Estimated by a model fitted to DFT

compound  symmetry  case  functional  remark  result
monoclinic ZrO2  P21/c  Ag on Zr's site next to O on Zr's site  ML-estimated hybrid DFT (HSE06)  shallow levels aren't counted  (2-/1-) charge transition level above the VBM 1.91 eV
hexagonal GeO₂  -  Mg_Ge-Nb_Ge  ML-predicted hybrid DFT (HSE06)  shallow levels aren't counted  (0/1+) charge transition level above the VBM 1.94 eV
C  Fd-3m  Al on C's site next to Cl on C's site  estimated hybrid DFT (HSE06)  shallow levels aren't counted  (2-/1-) charge transition level above the VBM 4.98 eV
2H-WSe₂  -  La_W-Lu_W  surrogate hybrid DFT (HSE06)  shallow levels aren't counted  (0/1+) charge transition level above the VBM 0.21 eV
beta-SiC  -  Sn_C-Fᵢ  ML-estimated hybrid DFT (HSE06)  shallow levels aren't counted  (1-/0) charge transition level above the VBM 1.33 eV
ZnSe  -  Lu_Zn-Zr_Zn  ML-hybrid DFT (HSE06)  shallow levels aren't counted  (1+/2+) charge transition level above the VBM 1.5 eV
ceria (CeO₂)  -  In_Ce-Sr_Ce  ML-hybrid DFT (HSE06)  shallow levels aren't counted  (1-/0) charge transition level above the VBM 0.79 eV
GaN  -  Nb_Ga-Si_Ga  ML-predicted hybrid DFT (HSE06)  shallow levels aren't counted  (1+/2+) charge transition level above the VBM 2.21 eV